crystal; symmetry; functional; ionization potential [eV]
tetragonal PbBiOF3 (111); P4/nmm; ML-r²SCAN; 6.1